ML estimates for known or invented materials:

yttrium scandium telluride YSc4Te3 (I4/mmm), neutral Te monovacancy, Te-rich by ML-r²SCAN+rVV10 -> E_f 3.8 eV
Cs2NiP2Se6 (P21/c), at 300 K by ML-r²SCAN+rVV10 -> lattice contribution to thermal conductivity in the isotopically pure limit 0.6 W/m-K
a-SiO2/a-HfO2 (oxide layer: 75% Ta + 25% P) by ML-r2SCAN (remark: a learned potential made the glass; this method failed a lab check; the HfO2 is largely crystalline) -> threshold voltage shift ΔV_th -0.31 V
magnesium platinum silicide Mg2Pt5Si (Pbam) by ML-r2SCAN -> modulus of rigidity (G) 78 GPa